# Output of a DFT surrogate for materials that may not exist (not first-principles results)

[ML-HSE06] LiLa5Zr3Se11S3 (P-1, triclinic): predicted energy band gap = 1.69 eV
[ML-HSE06] FePtCl6 (C2/c, monoclinic): predicted energy band gap = 2.36 eV
[ML-HSE06] BiAgTi2O6 (R32, rhombohedral): predicted energy band gap = 3.33 eV
[ML-HSE06] Cs4(S2)(CO3) (Amm2): predicted energy band gap = 3.24 eV
[ML-HSE06] Sr3SnI2 (Immm): predicted energy band gap = 0.20 eV
[ML-HSE06] Ba4Ta2MoO12 (R3m, rhombohedral): predicted energy band gap = 3.90 eV
[ML-HSE06] Fe(Te2O5)(HTeO3) (Pnma, orthorhombic): predicted energy band gap = 3.34 eV
[ML-G0W0 with spin-orbit coupling] Be4Hg3Ge2Se9 (P3, trigonal): predicted energy band gap = 1.59 eV
[ML-HSE06] Hg6CdZr(BO3)6 (R-3, rhombohedral): predicted energy band gap = 2.99 eV
[ML-HSE06] Al6Sb4Te25 (P4/m, tetragonal): predicted energy band gap = 1.17 eV
[ML-HSE06] In2Te5S4 (R3, rhombohedral): predicted energy band gap = 0.99 eV
[ML-GW (G₀W₀@HSE06)] Ag2CdGeSe4 (I-42m, tetragonal): predicted energy band gap = 1.06 eV